Estimated by a model fitted to DFT

When Hf3Ge2(100) (P4/mbm) on a Ba2ZrS4(001) (I4/mmm) substrate is calculated with ML-predicted r2SCAN+rVV10 (remark: this method failed a lab check: work of separation), the work of separation (WoS) is 1.66 J/m².

We ran ML-predicted r2SCAN+rVV10 on the interface between Tl(0001) and TaN(001) (rock salt type) (remark: this method has passed no lab check, and failed one on pairs that react) and found that its interfacial cleavage energy is 1.15 J/m².

When TiO2(100) (P4_2/mnm) on an As2SO6(001) (P2_12_12) substrate is calculated with ML-predicted r2SCAN+rVV10, the work of separation (WoS) is 0.45 J/m².

When the interface between Ag(111) and SiO2(110) (rutile type) is calculated with ML-predicted r2SCAN+rVV10 (remark: this method failed a lab check: a work of adhesion's change between two substrates), the interfacial cleavage energy is 0.74 J/m².